Ce2NbAlCoRu (I4mm)
functional: ML-r2SCAN meta-GGA
plasma energy ħω_p: 2.4 eV

tetragonal Ni-Pt-Ga compound NiPtGa₄ (P4/mmm)
functional: ML-r2SCAN meta-GGA
plasma energy ħω_p: 7.7 eV

LaPd2Sn2 (P4/nmm)
functional: ML-r2SCAN meta-GGA
plasma energy ħω_p: 4.6 eV

Mg3Au (P63/mmc)
functional: ML-r2SCAN meta-GGA
plasma energy ħω_p: 6.1 eV

monoclinic strontium tin nitride (Sr₃Sn₂N₂) (P2₁/m)
functional: ML-r2SCAN+rVV10
plasma energy ħω_p: 2.5 eV

orthorhombic LaCrFe₃AsP₂ (Cmmm)
functional: ML-r2SCAN meta-GGA
plasma energy ħω_p: 2.0 eV

tetragonal La-Y-Zr-Pt compound La₁₁Y₃Zr₂Pt₂₆ (I4̄)
functional: ML-r2SCAN meta-GGA
plasma energy ħω_p: 2.1 eV

hexagonal magnesium nickel iridium germanide (Mg₄NiIrGe₂) (P6̄m2)
functional: ML-r2SCAN meta-GGA
plasma energy ħω_p: 4.7 eV

Ba2Pt2Sn (Immm)
functional: ML-r2SCAN meta-GGA
plasma energy ħω_p: 3.6 eV

trigonal barium vanadium oxide (Ba₃VO₂) (P3̄m1)
functional: ML-r2SCAN meta-GGA
plasma energy ħω_p: 1.6 eV

tetragonal CrNi₂S₆Br₃ (I4̄m2)
functional: ML-r2SCAN+rVV10
plasma energy ħω_p: 1.2 eV

orthorhombic Ca-Ir-In-Sc compound CaIrIn₂Sc₂ (Pmma)
functional: ML-r2SCAN meta-GGA
plasma energy ħω_p: 2.9 eV

tetragonal V-Ni-Rh-Ga compound VNiRhGa (I4̄m2)
functional: ML-r2SCAN meta-GGA
plasma energy ħω_p: 2.4 eV

orthorhombic Al-Cr-Cu compound Al₂CrCu (Pnma)
functional: an ML model of the bands' velocities (r2SCAN, with PBEsol's spin-orbit correction)
intraband plasma energy at the r2SCAN level: 2.5 eV

Ni5RuRh6 (Immm)
functional: ML-r2SCAN meta-GGA
plasma energy ħω_p: 4.7 eV

hexagonal Y₄C₂BiSb (P6̄m2)
functional: ML-r2SCAN meta-GGA
plasma energy ħω_p: 4.4 eV